In place of calculations or measurements, all entries below give a machine-learned model's estimate of what the named method would yield. Some random noise has been added.

For a complex of an interstitial Al atom and a single Fe atom replacing Al at nearest-neighbour separation in θ-Al2O3 (remark: all defects neutral), ML-HSE06 gives the pair binding energy as 3.5 eV.
Based on ML-HSE06, the defect-pair binding energy (all species neutral, positive for attraction) for Ga2O3 with one Bi atom in place of a host O atom sitting right next to the Co interstitial is estimated at 1.7 eV.
The entry for the Pd interstitial in the first coordination shell of one Cl atom in an interstitial position in Cu2O (remark: all defects neutral) records the ML-HSE06 defect-defect binding energy as 2.1 eV.
System: the nearest-neighbour pair of Mo at an interstitial site and Y at a site normally held by Ga in GaP; functional: ML-HSE06; binding energy (separated minus paired, all defects neutral): 0.9 eV.
With exchange and correlation described by ML-HSE06, the pairwise binding energy for the nearest-neighbour configuration of an interstitial H atom and a single Zr interstitial in C (remark: all defects neutral) is 5.2 eV.
For the Te_S substitutional defect next to interstitial H in WS2 (P63/mmc) (remark: all defects neutral), the ML-HSE06 defect-pair binding energy is 0.2 eV.
The predicted binding energy (energy released when two neutral defects form a neutral pair) for monolayer MoTe2 containing the Ni adatom and a single Nb adatom as nearest neighbours, using ML-HSE06, is 1.8 eV.
Note on the 1NN complex of substitutional H on the S site with interstitial Li in bulk 2H-MoS2: neutral-state binding energy with ML-HSE06 is about 1.6 eV.
Density functional theory with ML-HSE06 puts the defect-pair binding energy for the 1NN complex of an interstitial B atom with P substituting for S in bulk 2H-MoS2 (remark: all defects neutral) at 2.0 eV.
Estimated binding energy (energy released when two neutral defects form a neutral pair) for substitutional Mo on the W site as a nearest neighbour of the Si_S substitutional defect in monolayer WS2 (ML-HSE06): 1.17 eV.
Checked the ML-HSE06 pair binding energy (energy of the isolated neutral defects minus that of the neutral pair) for one Al atom in an interstitial position and a single Cr interstitial on neighbouring sites in GaN (P63mc) and got 0.6 eV.
With ML-HSE06, the binding energy (energy released when two neutral defects form a neutral pair) for the O interstitial and As at a site normally held by N on neighbouring sites in bulk hexagonal BN is about 0.5 eV.
The table lists the ML-HSE06 neutral-pair binding energy (positive when the pair is more stable than its separate neutral parts) for the first-neighbour pair formed by substitutional Sb on the Be site and an empty O lattice site in BeO (P63mc) as 4.06 eV.
This section concerns Hf at an interstitial site adjacent to substitutional Pt on the B site in zinc-blende BAs, whose pair stabilization energy (energy saved by combining two neutral defects into a neutral complex) in ML-HSE06 is 1.4 eV.
The pair binding strength (energy by which the neutral pair lies below its separate neutral constituents) that ML-HSE06 assigns to polar orthorhombic HfO2 containing one S atom in place of a host O atom and Si at a site normally held by O as nearest neighbours is about 0.3 eV.
In ML-HSE06, the pairwise binding energy associated with the Zn interstitial next to Ru at an interstitial site in zircon, ZrSiO4 (remark: all defects neutral) is -0.2 eV.
When a complex of H substituting for P and substitutional Si on the P site at nearest-neighbour separation in GaP (F-43m) is treated with ML-HSE06, the pair dissociation energy (energy needed to split the neutral pair into isolated neutral defects) is 0.9 eV.
